Surrogate-model predictions

4H-SiC (space group P63mc), nearest-neighbor pair of an O_i interstitial and Mg in place of one C atom by surrogate HSE06 (remark: shallow levels aren't counted) -> thermodynamic +3/+2 level above the valence band 0.01 eV
monoclinic HfO2 (space group P21/c), Mg on the Hf sublattice directly beside substitutional Te on the O site by ML-estimated HSE06 (remark: shallow levels aren't counted) -> E(0/-2) − E_VBM 2.72 eV
α-Al2O3, extra N atom between lattice sites and Be at a site normally held by Al on neighbouring sites by ML-estimated HSE06 (remark: shallow levels aren't counted) -> transition level for 0/-1 relative to the VBM 3.63 eV